Approximate values: calculated results with some random noise added.

Approximate r2SCAN predicts the formation energy of a vacancy for Si migration by the vacancy mechanism in Nb (Im-3m, bcc, on Nb's site, paired with a vacancy of Nb) to be 2.88 eV.
Using approximate r2SCAN, we find that the formation energy of a vacancy for Mn migration by the vacancy mechanism in Cu (Fm-3m, fcc, on Cu's site, paired with a vacancy of Cu) is about 1.21 eV.
Approximate r2SCAN | V_Al-mediated Mn_Al diffusion in aluminum | formation energy of a vacancy | 0.39 eV
Here the formation energy of a vacancy for V_Nb-mediated Ta_Nb diffusion in niobium is given by approximate r2SCAN as 2.36 eV.
Approximate r2SCAN | V_Nb-mediated Mg_Nb diffusion in niobium | formation energy of a vacancy | 2.8 eV
Density functional theory with approximate r2SCAN puts the formation energy of a vacancy for V_Ru-mediated Zr_Ru diffusion in ruthenium at 2.56 eV.
Density functional theory with approximate r2SCAN puts the formation energy of a vacancy for Sn migration by the vacancy mechanism in Ag (Fm-3m, fcc, on Ag's site, paired with a vacancy of Ag) at about 0.40 eV.
The value we adopt for the approximate r2SCAN formation energy of a vacancy of V_Nb-mediated Ta_Nb diffusion in niobium is 2.94 eV.
The predicted formation energy of a vacancy for V_Nb-mediated Mo_Nb diffusion in niobium, using approximate r2SCAN, is 2.6 eV.
Density functional theory with approximate r2SCAN puts the formation energy of a vacancy for Co migration by the vacancy mechanism in Ru (P63/mmc, hcp, on Ru's site, paired with a vacancy of Ru) at about 2.70 eV.
For Ta migration by the vacancy mechanism in Ni (Fm-3m, fcc, on Ni's site, paired with a vacancy of Ni), we find the approximate r2SCAN formation energy of a vacancy to be 1.1 eV.
Approximate r2SCAN | V_Ti-mediated Zr_Ti diffusion in hcp titanium | formation energy of a vacancy | 2.2 eV
Approximate r2SCAN puts the formation energy of a vacancy for V_Au-mediated Pd_Au diffusion in gold at 0.2 eV.
For reference, the approximate r2SCAN formation energy of a vacancy for W migration by the vacancy mechanism in Ru (P63/mmc, hcp, on Ru's site, paired with a vacancy of Ru) is 2.5 eV.
Note on V_Ni-mediated Ag_Ni diffusion in nickel: formation energy of a vacancy with approximate r2SCAN is about 1.9 eV.
